# Machine-learning estimates for possibly hypothetical materials

With ML-r2SCAN, we obtain for amorphous Si26.5Y9.3O58.4N5.8 (remark: a learned potential made the glass) a formation energy of -2.94 eV atom⁻¹.
With ML-r2SCAN, we obtain for amorphous Sc/Sr-doped SiO2 (9 cation % Sc and 5 cation % Sr) (remark: a learned potential made the glass) a formation energy of -3.00 eV atom⁻¹.